a Pt3Y electrode on ZrO2 was studied in ML-r2SCAN meta-GGA (remark: a learned potential made the glass), where its unrelaxed work of separation equals 2.55 J/m².
TaCu on amorphous SiO2 was studied in ML-r2SCAN meta-GGA (remark: a learned potential made the glass), where its unrelaxed work of separation equals 0.96 J/m².
a largely disordered Mg3Nb electrode on HfO2 was studied in ML-r2SCAN meta-GGA (remark: a learned potential made the glass), where its unrelaxed work of separation equals 2.46 J/m².
Within ML-r2SCAN meta-GGA, crystalline IrNi on amorphous HfO2 (remark: a learned potential made the glass) is found to have a unrelaxed work of separation of 1.56 J/m².
Within ML-r2SCAN meta-GGA, crystalline HfCa on amorphous ZrO2 with 7 O/nm² between them (remark: a learned potential made the glass) is found to have a unrelaxed work of separation of 3.60 J/m².
a PdNb3 electrode on HfO2 was studied in ML-r2SCAN meta-GGA (remark: a learned potential made the glass), where its unrelaxed work of separation equals 2.61 J/m².
Within ML-r2SCAN meta-GGA, a Zr electrode on Al2O3, with 4.5 O/nm² at the interface (remark: a learned potential made the glass) is found to have a unrelaxed work of separation of 2.91 J/m².
a largely disordered Ti3Ru electrode on HfO2, with 2 O/nm² at the interface was studied in ML-r2SCAN meta-GGA (remark: a learned potential made the glass), where its unrelaxed work of separation equals 4.24 J/m².
an Os3Lu electrode on HfO2 was studied in ML-r2SCAN meta-GGA (remark: a learned potential made the glass), where its unrelaxed work of separation equals 3.39 J/m².
an In3Si electrode on HfO2 was studied in ML-r2SCAN meta-GGA (remark: a learned potential made the glass), where its unrelaxed work of separation equals 0.64 J/m².
Within ML-r2SCAN meta-GGA, Y3Ag on amorphous Al2O3 with 7 O/nm² between them (remark: a learned potential made the glass) is found to have a unrelaxed work of separation of 3.18 J/m².
Within ML-r2SCAN meta-GGA, a Hf3Pb electrode on SiO2 (remark: a learned potential made the glass) is found to have a unrelaxed work of separation of 0.96 J/m².
an AlSb electrode on ZrO2 was studied in ML-r2SCAN meta-GGA (remark: a learned potential made the glass), where its unrelaxed work of separation equals 1.94 J/m².
Within ML-r2SCAN meta-GGA, a Be3Ta electrode on HfO2 (remark: a learned potential made the glass) is found to have a unrelaxed work of separation of 3.36 J/m².
V3Ti on amorphous HfO2 was studied in ML-r2SCAN meta-GGA (remark: a learned potential made the glass), where its unrelaxed work of separation equals 3.82 J/m².
an IrSi3 electrode on SiO2 was studied in ML-r2SCAN meta-GGA (remark: a learned potential made the glass), where its unrelaxed work of separation equals 0.71 J/m².
a crystalline AuMo electrode on Al2O3 was studied in ML-r2SCAN meta-GGA (remark: a learned potential made the glass), where its unrelaxed work of separation equals 1.52 J/m².
Within ML-r2SCAN meta-GGA, a Ti3Ni electrode on ZrO2 (remark: a learned potential made the glass) is found to have a unrelaxed work of separation of 4.27 J/m².
Within ML-r2SCAN meta-GGA, a largely disordered Hf3Ba electrode on HfSiO4, with 7 O/nm² at the interface (remark: a learned potential made the glass) is found to have a unrelaxed work of separation of 2.35 J/m².
Within ML-r2SCAN meta-GGA, a largely disordered AuRu electrode on Al2O3 (remark: a learned potential made the glass) is found to have a unrelaxed work of separation of 0.92 J/m².
Within ML-r2SCAN meta-GGA, a Hf3Sn electrode on HfO2, with 7 O/nm² at the interface (remark: a learned potential made the glass) is found to have a unrelaxed work of separation of 3.37 J/m².
a crystalline NbW electrode on ZrO2 was studied in ML-r2SCAN meta-GGA (remark: a learned potential made the glass), where its unrelaxed work of separation equals 3.30 J/m².
a CoIn electrode on SiO2 was studied in ML-r2SCAN meta-GGA (remark: a learned potential made the glass), where its unrelaxed work of separation equals 0.04 J/m².
a Pd3V electrode on ZrO2, with 4.5 O/nm² at the interface was studied in ML-r2SCAN meta-GGA (remark: a learned potential made the glass), where its unrelaxed work of separation equals 2.89 J/m².